Values estimated by a neural network for materials that may not exist:

| formula | method | remark | static k value |
|---|---|---|---|
| amorphous Ta50Nb40Al10 oxide | ML-r2SCAN meta-GGA | a learned potential made the glass | 18 |